Estimates, from a fitted model

For each compound: ML-estimated melting point T_m [K]; ML-estimated Debye temperature [kelvin]; ML-estimated average volume per atom [Å³]
I₂O₇ 465, 275, 14.4
Ni₂S 1208, 367, 12.5
K₄Zr₃Te₉ 1136, 150, 35
CaMoSe4 1174, 189, 26
Cs₂CdBr₆ 756, 118, 35
K₂BaSi₅O₁₂ 1432, 443, 14.9
Nb5W 2599, 279, 17.6
Lu₂₆Pt₉Ru₈ 1672, 202, 22
Sc₀.₈Pt₂.₂Cu₅ 1428, 297, 13.5
CaP 1697, 409, 24
LaO 2674, 357, 17.1
K₀.₂₃Cs₀.₇₇Br 881, 145, 40
CuSnS2 920, 255, 21
ordered GaGe₀.₅Sn₀.₅Se₃ 967, 197, 26
Br₃Mn 676, 151, 28
TeAs₃ 785, 222, 24
Tm₂₆Co₈In₉ 1222, 211, 24
Rb₃Ba₂Fe₅F₂₂ 991, 293, 15.4
Na₂AlF₅ 1074, 440, 12.2
LaAgTeS 1497, 206, 26
TbYO₃ 2466, 446, 14.4
SrCo5 1406, 318, 14.9
TlSn2Br5 559, 128, 31
Ce2Ga 1183, 183, 28
SrCu₂ 958, 222, 21
ScI₃ 1009, 134, 38
Tb₂₆Fe₈In₉ 1194, 211, 26
KCaBr₃ 916, 176, 33
KNd₂MnBiS₇ 1335, 234, 24
EuSn₃Pt 1270, 191, 25
MgGa₆Se₁₀ 1257, 238, 25
CuPt₂ 1567, 289, 14.0